Cd$_2$TlAs (I$\bar{4}$m2) by ML-r²SCAN => reflectivity at 650 nm 54.0 %
NbCu20Ni9Ir3Pt3 (P4/mmm) by ML-r²SCAN => reflectivity at 650 nm 66.1 %
NbIr5Ge (P4/mmm) by ML-r²SCAN => reflectivity at 650 nm 51.6 %
VW$_2$Ta (Fm$\bar{3}$m) by ML-r²SCAN => reflectivity at 650 nm 55.7 %
Ba$_2$CaScS$_4$ (P2/m) by ML-r2SCAN+rVV10 => reflectivity at 650 nm 5.7 %
ZrRhAl$_5$ (P4/mmm) by ML-r²SCAN => reflectivity at 650 nm 50.6 %
MgNiGa$_6$ (R$\bar{3}$m) by ML-r²SCAN => reflectivity at 650 nm 69.3 %
Fe2TcGe (P4/mmm) by ML-r²SCAN => reflectivity at 650 nm 60.9 %
Ni$_5$Al$_6$ (Immm) by ML-r²SCAN => reflectivity at 650 nm 48.4 %
LaRhCa$_5$ (R$\bar{3}$m) by ML-r²SCAN => reflectivity at 650 nm 61.7 %
LaNdCo$_3$ (Cmc2$_1$) by ML-r²SCAN => reflectivity at 650 nm 57.0 %
Ti$_{10}$SnSb$_6$ (P$\bar{3}$1m) by ML-r²SCAN => reflectivity at 650 nm 50.8 %
Mo$_3$AuSn (P2$_1$/m) by ML-r²SCAN => reflectivity at 650 nm 56.8 %
La3ZnPt3 (Imm2) by ML-r²SCAN => reflectivity at 650 nm 52.3 %
Ce$_2$CoSi$_2$Rh (Pmma) by ML-r²SCAN => reflectivity at 650 nm 52.0 %
YMg4Rh15 (P4/mmm) by ML-r²SCAN => reflectivity at 650 nm 75.6 %